compound	symmetry	theory	average interband contribution to Im(ε) in the 800–2500 nm range
AuMg6Nb2Ni3	C2/m, monoclinic	ML-r2SCAN	41.5
B3Lu4Pd6Rh8Y6	P3m1, trigonal	ML-r2SCAN	37.0
Cu4Sr3Y4	Amm2, orthorhombic	ML-r2SCAN	37.4
Sr2Co2InSi	I-42m	ML-r2SCAN	25.0
Ca3In2Ge3	Cmcm	ML-r2SCAN	21.2
ErPt2V	P6_3/mmc, hexagonal	ML-r2SCAN	40.3
CuRh2Y5	I4/mcm, tetragonal	ML-r2SCAN	43.1
BaGeNi2	Pmmn, orthorhombic	ML-r2SCAN	22.2
CuGeLaSi2Sr	Fmmm, orthorhombic	ML-r2SCAN	15.7
Fe2Ir7	P-31m, trigonal	ML-r2SCAN	92.0
PdIrS4	P2/m	ML-r2SCAN+rVV10	22.9
SnTeZn2	R3m, rhombohedral	ML-r2SCAN	13.3
Mg6Mo12Pt5Sc8V15	R3m, rhombohedral	ML-r2SCAN	51.9
Ni3AgSi6	R-3m	ML-r2SCAN	17.2
Al2Pd3Ta	P4/mmm, tetragonal	ML-r2SCAN	26.2
Bi3Ga4	R-3, rhombohedral	ML-r2SCAN+rVV10	77.1
La6SbSi2Te3	C2/m, monoclinic	ML-r2SCAN+rVV10	5.4
CuVZn	I4mm, tetragonal	ML-r2SCAN	28.9
Cu3Hf2Si7Ti2	P-6m2, hexagonal	ML-r2SCAN	36.3
LaMg2Ni4Zn	R-3m	ML-r2SCAN	46.0
Ga5Ir2La2Ru2Y	P4/mmm, tetragonal	ML-r2SCAN	28.2
GaPdPoTa7Zn2	I4/mmm, tetragonal	ML-r2SCAN	35.2
Cu3PdSb	P4/nmm, tetragonal	ML-r2SCAN	37.7
Mg5ScSn	P6/mmm, hexagonal	ML-r2SCAN	45.4
Al5Au2Ca4InIr2	P2/m, monoclinic	ML-r2SCAN	34.1
GaSnY	Pnma, orthorhombic	ML-r2SCAN	44.6
Cu2La6SbTe3	C2/m, monoclinic	ML-r2SCAN+rVV10	20.6
BaCa4Zn	P4/mmm, tetragonal	ML-r2SCAN	29.9
MgGa2As	Pnma	ML-r2SCAN	21.9
GeMgNi4P2	P4/mmm, tetragonal	ML-r2SCAN	27.0
Al2Fe4Y3	P-1, triclinic	ML-r2SCAN	40.5
YNi5Pd7	Imm2	ML-r2SCAN	50.3